Estimates from a network trained on simulations for possibly hypothetical materials (not calculations):

ML-r2SCAN gives HfMo deposited on a-ZrO₂ (remark: a learned potential made the glass; this method failed a lab check) a metal gate effective work function of 3.8 eV.

ML-r2SCAN gives CoPb deposited on a-Al₂O₃, with 4.5 O/nm² at the interface (remark: a learned potential made the glass; this method failed a lab check) a metal gate effective work function of 4.7 eV.

ML-r2SCAN predicts that largely disordered Os₃Ca deposited on a-Al₂O₃ (remark: a learned potential made the glass; this method failed a lab check) has a metal gate effective work function of 3.6 eV.

ML-r2SCAN predicts that TaV deposited on a-ZrO₂ (remark: a learned potential made the glass; this method failed a lab check) has a metal gate effective work function of 3.9 eV.